Estimates, from a fitted model

# ML-estimated E_g [eV]; ML-estimated Debye temperature θ_D [K]; ML-estimated enthalpy of formation ΔH_f [eV/atom]; ML-estimated shear modulus [GPa]; ML-estimated volume per atom [Å³]
Cs0.75K0.25Fe2Se3: 0.72 170 -0.75 10.4 27.4
CdTeBr: 2.2 148 -0.62 10.9 31.1
Na0.2Li1.8TeS3: 2.0 264 -0.77 15.9 21.1
Li2In1.8Al0.2GeSe6: 2.4 214 -0.82 15.8 25.5
MgAg2GeS4: 2.7 247 -0.66 17.3 22.1
Li3GaP2: 2.2 503 -0.74 42.3 16.35
Rb3Al6ClO10: 6.4 438 -3.09 35.2 16.43
Ho2Ta2Ni3S11: 0.64 294 -1.25 37.2 18.48
Zn0.25Co0.75O: 2.9 474 -1.40 60 9.97
tetragonal K3NaGe3Se8 (P4/nbm, #125): 2.3 168 -0.84 9.4 29.3
Cu3NbS3.7Se0.3: 2.5 289 -0.70 25.8 20.4
Ga0.05Si3N3.95: 5.0 950 -1.22 129 10.62
Co0.17Zr0.8P0.2Te2 (P-3m1): 0.34 194 -0.80 22.5 27.3
RbLiIn2Se4: 2.4 183 -1.02 12.6 29.3
CaZrS2.3O0.7: 2.5 363 -2.42 42.1 19.53
Na3GaF6 (R-3): 8.8 406 -3.06 24.7 12.46
NdSb0.94As0.06Te2S: 0.61 191 -1.03 22.1 29.0
Sc0.25In0.75CrO3: 2.7 557 -2.39 97 10.58
Li0.96Ba0.05Ge1.95B0.04N3: 3.9 620 -0.51 88 11.36
CsTiPO5: 3.3 450 -2.86 51 14.70
FeSi0.01Ag2Sn0.99S4: 1.5 226 -0.43 17.9 22.6
Na0.5GePb1.75S3.95Se0.05: 2.0 194 -0.59 16.0 24.6
Tl2TeCl5.76F0.24: 2.6 139 -0.91 8.5 28.7
cubic Cs2Pb0.1Sn0.9Cl6 (Fm-3m, #225): 4.3 129 -1.78 5.4 31.1